Surrogate-model predictions

1. α-quartz SiO2, Br on the O sublattice and the F_i defect side by side: ML-estimated HSE06 complex binding energy, Br_O(-1) + F_i(-1) → Br_O–F_i(-2) -0.19 eV
2. Ni, vacancy-mediated Lu_Ni (V_Ni partner), fcc: surrogate r2SCAN hopping barrier for long-range diffusion 1.53 eV
3. θ-Al2O3, nearest-neighbour configuration of Mg occupying one Al site and In occupying one Al site: surrogate HSE06 binding energy at E_F = mid-gap 0.02 eV
4. ZrSiO4 [I41/amd], missing Si atom next to the Zr vacancy: estimated HSE06 association energy for v_Si(-1) + v_Zr(-4) → v_Si–v_Zr(-5) -0.19 eV
5. monoclinic ZrO2, 1NN complex of the N_O substitutional defect with the Cl_i defect: surrogate HSE06 energy lowering upon pairing, N_O(-1) + Cl_i(+1) → N_O–Cl_i(0) 0.91 eV
6. monoclinic HfO2 [P21/c], substitutional Nb on the Hf sublattice paired with substitutional Se on the O sublattice: ML-predicted HSE06 fixed-charge binding energy (q = 0) 0.41 eV
7. hafnon, HfSiO4, S_O with a neighbouring V_O in the -2 charge state: estimated HSE06 migration energy 4.49 eV
8. SrTiO3, Cl on O moving with a neighbouring V_O carrying total charge +1, tetragonal: estimated r2SCAN hopping barrier for long-range diffusion 2.77 eV
9. wurtzite AlN, C_N substitution paired with I replacing a N atom: estimated HSE06 defect-pair binding energy for C_N(-1) + I_N(0) → C_N–I_N(-1) 0.42 eV
10. silicon, 0 state of vacancy-mediated Ti_Si (V_Si partner): ML-predicted r2SCAN migration energy 1.94 eV
11. tetragonal rutile SnO2, 1NN complex of the C_i defect with the Ni_i defect: estimated HSE06 energy lowering upon pairing, C_i(+4) + Ni_i(+1) → C_i–Ni_i(+5) -1.55 eV
12. C [Fd-3m], Ge_C-Be_i pair: estimated HSE06 (remark: shallow levels aren't counted) transition level above valence band (+1/0) 3.26 eV
13. rhombohedral LaAlO3 [R-3c], Zr on the Al site beside Mg replacing a La atom: ML-HSE06 binding energy of the complex formed via Mg_La(+1) + Zr_Al(+1) → Mg_La–Zr_Al(+2) 0.25 eV
14. β-Ga2O3, As on O's site next to Li on Ga's site: surrogate HSE06 binding energy (positive if they attract) (between neutral defects) 3.7 eV
15. h-BN, Br on N's site next to interstitial H: ML-predicted HSE06 binding energy of the pair in charge state -1 0.68 eV
16. InGaZnO4 [P2/m], Mg occupying one Zn site paired with P on the Ga sublattice at nearest-neighbour distance, an ordered alloy: estimated HSE06 (remark: shallow levels aren't counted) transition level above valence band (+2/0) 2.89 eV
17. wurtzite GaN, vacancy of N next to interstitial F: ML-estimated HSE06 binding energy (positive if they attract) (between neutral defects) 4.13 eV
18. BeO, Cr interstitial, q = +1, wurtzite: surrogate r2SCAN migration barrier 1.33 eV
19. orthorhombic Si2N2O, Lu on the Si site paired with a Zn_Si substitution: ML-HSE06 (remark: shallow levels aren't counted) transition level above valence band (-2/-3) 3.26 eV
20. zinc-blende SiGe, substitutional Ge on the Si sublattice next to substitutional P on the Ge sublattice, an ordered alloy: ML-HSE06 (remark: shallow levels aren't counted) energy of the 0/-1 transition above the valence band top 1.03 eV
21. cubic GaAs, C on As's site next to Sc on Ga's site: ML-predicted HSE06 defect-pair binding energy for C_As(-1) + Sc_Ga(0) → C_As–Sc_Ga(-1) 0.19 eV
22. 2H-WS2, pair made of a substitutional In impurity at the W site and vanadium at an interstitial site: ML-HSE06 (remark: shallow levels aren't counted) charge-state transition level (0/-1) referenced to the VBM 1.46 eV
23. 2H-WSe2 [P63/mmc], Al-on-W substitution next to an extra Cr atom between lattice sites: ML-predicted HSE06 (remark: shallow levels aren't counted) transition level below conduction band (0/-1) 0.98 eV
24. 3C-SiC, 1NN complex of a single Sn atom replacing C with substitutional Na on the C site: ML-HSE06 (remark: shallow levels aren't counted) 0/-1 level, VBM-referenced 1.49 eV
25. zinc-blende GaP, As on the Ga sublattice adjacent to Lu occupying one Ga site: ML-estimated HSE06 Fermi-level-dependent binding energy at the valence band's top 0.13 eV
26. HfZrO4 [Pc], B on Zr's site next to C on O's site, an ordered alloy: estimated HSE06 charge-neutral pair binding energy 4.35 eV
27. zinc-blende ZnS, complex of C substituting for S and Cl at a S site: surrogate HSE06 association energy for C_S(0) + Cl_S(+1) → C_S–Cl_S(+1) 0.18 eV
28. hexagonal La2O3 [P-3m1], B at a site normally held by La immediately neighbouring substitutional F on the O site: ML-HSE06 pair binding energy at total charge -1 0.74 eV
29. TaC [Fm-3m], germanium hopping via vacancies, rock-salt, on C's site, paired with a vacancy of C: ML-predicted r2SCAN migration barrier 4.01 eV
30. anatase TiO2, nearest-neighbour pair of Y on the Ti sublattice and Be occupying one Ti site: ML-estimated HSE06 fixed-charge binding energy for Be_Ti(0) + Y_Ti(-1) → Be_Ti–Y_Ti(-1) 0.93 eV
31. YF3, Pd_int [+2], orthorhombic: ML-r2SCAN migration barrier 1.79 eV
32. molybdenite (MoS2) [P63/mmc], substitutional Fe on the Mo site adjacent to an interstitial H atom: ML-HSE06 fixed-charge binding energy for Fe_Mo(0) + H_i(0) → Fe_Mo–H_i(0) 0.05 eV